formula	space group	case	functional	result
UNa5O6(13-3) surface	C2/m, no. 12	-	ML-BEEF-vdW, on RPBE's structures	BEEF-vdW nitrogen adsorption energy E_ads 2.4 eV
PbGa5Ba5(10-13) surface	P-6m2, no. 187	-	ML-RPBE	adsorption energy of CO calculated with the RPBE functional -0.7 eV
SnPd2SrP(201) surface	P4/nmm, no. 129	-	ML-RPBE	adsorption energy of CH3 calculated with the RPBE functional 0.8 eV
Ga6Ti12NiO6N6(0001) surface	P-62m, no. 189	-	ML-r2SCAN meta-GGA	E_ad of F using r²SCAN -0.8 eV
PdGeSb	P21/c	(100) surface	ML-r2SCAN meta-GGA	E_ad of S using r²SCAN -0.2 eV
Zr5Al3C	P63/mcm	(10-10) surface	ML-r2SCAN meta-GGA	E_ad of N using r²SCAN -2.2 eV
Ni4ScCa(110) surface	F-43m, no. 216	-	ML-BEEF-vdW, on RPBE's structures	BEEF-vdW hydrogen adsorption energy E_ads -0.8 eV
InAgPtPd(102) surface	Pmmm, no. 47	-	ML-RPBE	adsorption energy of OH calculated with the RPBE functional 0.5 eV
Cr3V3C(311) surface	Fd-3m, no. 227	-	ML-BEEF-vdW, on RPBE's structures	E_ads of CO (BEEF-vdW) -3.0 eV
NiNd2B10(031) surface	Pbam, no. 55	-	ML-r2SCAN meta-GGA	E_ad of H using r²SCAN -0.9 eV
CuYO2	R-3m	(0001) surface	ML-r2SCAN meta-GGA	E_ad of H using r²SCAN 0.1 eV
Pt2Mo(10-1) surface	P2/m, no. 10	-	ML-RPBE	adsorption energy of OH calculated with the RPBE functional -0.3 eV
Ru8AlMg3Lu12(112) surface	P4/mmm, no. 123	-	an ML model of the study of adsorption in HSE06+D4 (starting from r²SCAN+rVV10's structures)	adsorption energy of sulfur from HSE06 with the D4 dispersion correction -3.5 eV
MgSnAs2	I-42d	(110) surface	an ML model of the study of adsorption in HSE06+D4 (starting from r²SCAN's structures)	adsorption energy of oxygen from HSE06 with the D4 dispersion correction 0.3 eV
BaInGa2	Pnma	(001) surface	ML-BEEF-vdW, on RPBE's structures	BEEF-vdW hydrogen adsorption energy E_ads -0.1 eV
Fe5Sn7	I4mm	(100) surface	ML-RPBE	adsorption energy of OH calculated with the RPBE functional -0.1 eV